Machine-learning estimates, not calculations

Formula, Method, Remark, Work of separation [J/m²]
Fm-3m CaF2(111) on Fm-3m NaI(100), ML-estimated r2SCAN+rVV10, -, 0.24
lead titanate (210) [P4mm] on a lead sulfide (110) [Fm-3m] substrate, ML-estimated r2SCAN+rVV10, -, 0.82
yttrium antimonide (100) [Fm-3m] on a LaCu2(10-11) [P6/mmm] substrate, ML-estimated r2SCAN+rVV10, -, 1.42
YGe3(010) [Cmcm] on a tantalum diboride (10-12) [P6/mmm] substrate, ML-estimated r2SCAN+rVV10, -, 3.28
cobalt aluminide (110) [Pm-3m] on a magnesium iodide (0001) [P-3m1] substrate, ML-estimated r2SCAN+rVV10, this method failed a lab check: work of separation, 0.21
I41/amd Sn(110) on Fm-3m Ir2P(100), ML-estimated r2SCAN+rVV10, -, 3.75
LaRh(010) [Cmcm] on an YbHg(100) [Pm-3m] substrate, ML-estimated r2SCAN+rVV10, -, 1.74
chrome carbide (001) [Pnma] on an AuSn(10-10) [P63/mmc] substrate, ML-estimated r2SCAN+rVV10, -, 2.51
cobalt monosilicide (111) [P213] on a sodium antimonide (0001) [P63/mmc] substrate, ML-estimated r2SCAN+rVV10, this method failed a lab check: work of separation, 1.23
Pnma Ca2GeO4(100) on I4/mmm Bi2O2Se(112), ML-estimated r2SCAN+rVV10, -, 1.27
titanium nitride (100) [Fm-3m] on a barium ditelluride (112) [I4/mcm] substrate, ML-estimated r2SCAN+rVV10, this method failed a lab check: work of separation, 0.75
I4/mmm In(101) on P63/mmc CrSb(0001), ML-estimated r2SCAN+rVV10, -, 1.24
dihafnium silicide (211) [I4/mcm] on an YMg(100) [Pm-3m] substrate, ML-estimated r2SCAN+rVV10, -, 2.46
P63/mmc Zn(0001) on R-3m NaLuS2(10-14), ML-estimated r2SCAN+rVV10, this method failed a lab check: work of separation, 0.63
holmium(0001) [P63/mmc] on a Cu2MgSiS4(010) [Pmn21] substrate, ML-estimated r2SCAN+rVV10, this method failed a lab check: work of separation, 1.85
silicon(111) [Fd-3m] on a boron phosphide (110) [F-43m] substrate, ML-estimated r2SCAN+rVV10, -, 2.25
copper(001) bonded to bismuth oxide (−101), ML-estimated r2SCAN+rVV10, this method failed a lab check: a work of adhesion's change between two substrates, 1.07
bismuth tetratitanate (100) [C2/c] on a lithium bromide (100) [Fm-3m] substrate, ML-estimated r2SCAN+rVV10, -, 0.26
Ccce AuSn4(110) on P-62m Pd2Ge(10-10), ML-estimated r2SCAN+rVV10, -, 2.22
Pm-3m TbHg(100) on I4/mmm Ba4Sb2O(001), ML-estimated r2SCAN+rVV10, this method failed a lab check: work of separation, 1.22
calcium molybdate (001) [I41/a] on a uranyl fluoride (0001) [R-3m] substrate, ML-estimated r2SCAN+rVV10, -, 0.29
NbRh3(110) [Pm-3m] on an YMg(110) [Pm-3m] substrate, ML-estimated r2SCAN+rVV10, -, 4.51
Ni5Ge3(110) [C2] on a dicobalt silicide (100) [Pnma] substrate, ML-estimated r2SCAN+rVV10, -, 4.39
yttrium disilicide (11-20) [P6/mmm] on an YbHg(110) [Pm-3m] substrate, ML-estimated r2SCAN+rVV10, -, 1.7
Pm-3m HoRh(111) on Pnma CaZrO3(010), ML-estimated r2SCAN+rVV10, this method failed a lab check: work of separation, 1.96
iron(110) bonded to molybdenum dioxide (010), ML-estimated r2SCAN+rVV10, "this method has passed no lab check, and failed one on pairs that react", 2.37
PrHg(110) [Pm-3m] on a zinc diarsenide (100) [P21/c] substrate, ML-estimated r2SCAN+rVV10, this method failed a lab check: work of separation, 1.36
P4/mmm MnPd(110) on P63/mmc V2AlC(0001), ML-estimated r2SCAN+rVV10, -, 4.22
Fd-3m Bi2Ru2O7(111) on P-3m1 TiSe2(0001), ML-estimated r2SCAN+rVV10, -, 0.87
Pnma Pt2Ge3(201) on Fm-3m Co(100), ML-estimated r2SCAN+rVV10, -, 3.49
scandium(III) sulfide (001) [Fddd] on a gadolinium orthogallate (100) [Pnma] substrate, ML-estimated r2SCAN+rVV10, -, 1.42
zirconium monotelluride (10-11) [P-6m2] on a KErS2(0001) [R-3m] substrate, ML-estimated r2SCAN+rVV10, this method failed a lab check: work of separation, 0.3